* V<sub>2</sub>W<sub>2</sub>O<sub>11</sub> (space group P2<sub>1</sub>2<sub>1</sub>2<sub>1</sub>, #19), carbon on the oxygen site: ML-r2SCAN with HSE06 band edges (remark: further charges may be stable) transition level below conduction band (+1/0) 0.28 eV
* HgSr<sub>2</sub>O<sub>3</sub> (space group R-3m, #166), chlorine on the oxygen site: ML-r2SCAN with HSE06 band edges (remark: further charges may be stable) transition level below conduction band (+1/0) 0.88 eV
* Cd4O3S (space group Pmn21), interstitial S: ML-HSE (remark: further charges may be stable) transition level below conduction band (+1/0) 0.39 eV
* Ge<sub>5</sub>Si<sub>11</sub> (space group Cm, #8), palladium on the germanium site: ML-r2SCAN with HSE06 band edges (remark: further charges may be stable) transition level below conduction band (+1/0) 0.91 eV
* Cu<sub>3</sub>GaAl<sub>2</sub>Se<sub>6</sub> (space group C2, #5), magnesium on the copper site: ML-HSE (remark: further charges may be stable) transition level below conduction band (+1/0) 0.01 eV
* BaHgSe2 (space group Pmc21), Ca on Ba's site: ML-DD-RSH-CAM (remark: further charges may be stable) transition level below conduction band (+1/0) 1.51 eV
* Ga<sub>4</sub>SiSb<sub>2</sub>Te (space group I-42m, #121), nitrogen on the silicon site: ML-r2SCAN+rVV10 with HSE06 band edges (remark: further charges may be stable) transition level below conduction band (+1/0) 0.47 eV
* SrSe (space group Fm-3m, #225), lanthanum on the strontium site: ML-r2SCAN+rVV10 with HSE06 band edges (remark: further charges may be stable) transition level below conduction band (+1/0) 0.04 eV
* Nb<sub>2</sub>S<sub>9</sub> (space group P-1, #2), interstitial hydrogen: ML-r2SCAN+rVV10 with HSE06 band edges (remark: further charges may be stable) transition level below conduction band (+1/0) 1.73 eV
* Cu2O (space group Pn-3m), Ho on Cu's site: ML-HSE (remark: further charges may be stable; 4f levels left out) transition level below conduction band (+1/0) 0.48 eV
* Cu<sub>2</sub>MgO<sub>4</sub> (space group I4<sub>1</sub>/a, #88), fluorine on the oxygen site: ML-HSE (remark: further charges may be stable) transition level below conduction band (+1/0) 0.49 eV
* Mg<sub>4</sub>P<sub>6</sub>N<sub>12</sub>O (space group I-43m, #217), nitrogen interstitial: ML-r2SCAN with HSE06 band edges (remark: further charges may be stable) transition level below conduction band (+1/0) 4.26 eV